We used a machine-learned model to estimate what the named method would give for every value below; these are not calculations or measurements. Some random noise has been added.

Surrogate r2SCAN+rVV10 puts the relaxed work of adhesion for TiN(001)/fluorite-type CaF2(110) with N at a coverage of 1/4 ML between film and substrate (remark: this method failed a lab check: a work of adhesion's change between two substrates) at 0.6 J/m2.
Modelling the first-neighbour pair formed by a single vanadium atom replacing Si and one W atom in place of a host Si atom in Si with surrogate HSE06, one finds that the complex binding energy (sum of the two neutral formation energies minus that of the neutral pair) is 2.2 eV.
In the case of Ge (Fd-3m) containing interstitial Co attached to the Si4V complex, the interstitial binding energy (relative to the existing neutral cluster and a distant neutral interstitial, positive if bound) from surrogate HSE06 is 4.15 eV.
If you need the neutral-pair binding energy for one C atom in an interstitial position and substitutional W on the Cu site on neighbouring sites in cuprite Cu2O, surrogate HSE06 gives about 3.2 eV.
For the Cr/SiGe(001) interface with interstitial Cr (remark: an idealized interface), surrogate r2SCAN gives the interface segregation energy as about -1.8 eV.
The neutral-pair binding energy for a defect pair in SiGe, ordered as zinc blende (the real alloy is random) with Li occupying one Si site next to Sc at a site normally held by Si, according to surrogate HSE06, is 1.9 eV.
Modelling substitutional Mg on the Ge site in the first coordination shell of Cr on the Si sublattice in SiGe, ordered as zinc blende (the real alloy is random) with surrogate HSE06, one finds that the neutral-pair binding energy (positive when the pair is more stable than its separate neutral parts) is about 1.2 eV.
The surrogate HSE06 result for the defect-defect binding energy of Cr occupying one Si site directly beside the As_O substitutional defect in SiO2 (P3221) (remark: all defects neutral) is 2.6 eV.
Result for Ge containing the B_i defect attached to a vacancy decorated with two Bi on adjacent substitutional sites, surrogate HSE06 level, interstitial binding energy (relative to the existing neutral cluster and a distant neutral interstitial, positive if bound): 3.7 eV.
The entry for the 1NN complex of the Se_O substitutional defect with Mg occupying one Zr site in Hf0.5Zr0.5O2 in hafnia's polar orthorhombic form, with Hf and Zr in alternate (001) planes records the surrogate HSE06 neutral-state binding energy as 1.83 eV.
